Surrogate-model predictions

Within surrogate r2SCAN+rVV10, P6/mmm YbSi2(10-11) on P-6m2 TaN(11-20) is found to have a work of separation W_sep of 2.6 J m⁻².
Within surrogate r2SCAN+rVV10, a film of TiSe(10-10) [P6_3/mmc] on LuIr2(100) [Fd-3m] is found to have a work of separation W_sep of 2.8 J m⁻².
Within surrogate r2SCAN+rVV10, Pm-3m CoGa(111) on Pmmn Cu3Al(021) is found to have a work of separation W_sep of 3.4 J m⁻².
Within surrogate r2SCAN+rVV10, a film of PtAl(110) [P2_13] on NbC(100) [Fm-3m] is found to have a work of separation W_sep of 2.1 J m⁻².
a film of Nb6C5(11-1) [C2/m] on Cu2HgSiTe4(103) [I-42m] was studied in surrogate r2SCAN+rVV10 (remark: this method failed a lab check: work of separation), where its work of separation W_sep equals 2.4 J m⁻².
Within surrogate r2SCAN+rVV10, Pm-3n V3Si(111) on I4/mmm In(101) is found to have a work of separation W_sep of 2.8 J m⁻².
Within surrogate r2SCAN+rVV10, Cmcm Ta3N5(001) on I4/mmm RbAgO(101) is found to have a work of separation W_sep of 1.2 J m⁻².
Within surrogate r2SCAN+rVV10, a film of Nb3Si2(110) [P4/mbm] on PtGe2(010) [Pnnm] is found to have a work of separation W_sep of 3.4 J m⁻².
a film of Be(0001) [P6_3/mmc] on Gd2BiO2(001) [I4/mmm] was studied in surrogate r2SCAN+rVV10, where its work of separation W_sep equals 2.4 J m⁻².
a film of PdGa(111) [P2_13] on RbLuO2(0001) [R-3m] was studied in surrogate r2SCAN+rVV10 (remark: this method failed a lab check: work of separation), where its work of separation W_sep equals 0.6 J m⁻².
Within surrogate r2SCAN+rVV10, a film of Bi2GeO5(100) [Cmc2_1] on BaMgF4(010) [Cmc2_1] is found to have a work of separation W_sep of 0.7 J m⁻².
a film of Pd4Se(100) [P-42_1c] on SrNbO3(100) [Pnma] was studied in surrogate r2SCAN+rVV10, where its work of separation W_sep equals 2.9 J m⁻².